{"formula": "CuGaTeS", "sg": "Cc", "xc": "ML-r2SCAN", "electron polaron mass [m_e]": 0.117}
{"formula": "Rb₃Pr₃Se₄S₂O₂₄", "sg": "C2/c", "xc": "ML-r2SCAN", "electron polaron mass [m_e]": 2.67}
{"formula": "lithium orthotitanate", "sg": "P1̄", "xc": "ML-r2SCAN", "electron polaron mass [m_e]": 10.2}
{"formula": "Dy₃Lu₃B₂Mo₂O₁₈", "sg": "P2/c", "xc": "ML-r2SCAN", "electron polaron mass [m_e]": 14.0}
{"formula": "YFeTeO₆", "sg": "P3̄1c", "xc": "ML-r2SCAN", "electron polaron mass [m_e]": 10.5}
{"formula": "NaLi2VSnTeS4", "sg": "Imm2", "xc": "ML-r2SCAN+rVV10 and r2SCAN", "electron polaron mass [m_e]": 2.01}
{"formula": "hafnium tungstate", "sg": "P2/c", "xc": "ML-r2SCAN", "electron polaron mass [m_e]": 2.92}
{"formula": "CdZnO2", "sg": "P3m1", "xc": "ML-r2SCAN+rVV10 and r2SCAN", "electron polaron mass [m_e]": 0.120}
{"formula": "Nd₃TmO₆", "sg": "Cmc2₁", "xc": "ML-r2SCAN", "electron polaron mass [m_e]": 1.22}
{"formula": "CdTeP₂", "sg": "I4̄2d", "xc": "ML-r2SCAN", "electron polaron mass [m_e]": 0.289}
{"formula": "Zn3MgY2Sb2O12", "sg": "R3", "xc": "ML-r2SCAN", "electron polaron mass [m_e]": 0.53}
{"formula": "Sn2Pt2Se6", "sg": "Pc", "xc": "ML-r2SCAN+rVV10 and r2SCAN", "electron polaron mass [m_e]": 0.46}
{"formula": "Sr3AsN", "sg": "Pm-3m", "xc": "ML-r2SCAN+rVV10 and r2SCAN", "electron polaron mass [m_e]": 0.398}
{"formula": "CuGeIrSe₄", "sg": "Imma", "xc": "ML-r2SCAN", "electron polaron mass [m_e]": 0.272}
{"formula": "Rb₂LiCl₃", "sg": "Pnma", "xc": "ML-r2SCAN+rVV10 and r2SCAN", "electron polaron mass [m_e]": 0.99}
{"formula": "Cs4KRb3Ca8Bi8", "sg": "P1", "xc": "ML-r2SCAN+rVV10 and r2SCAN", "electron polaron mass [m_e]": 0.255}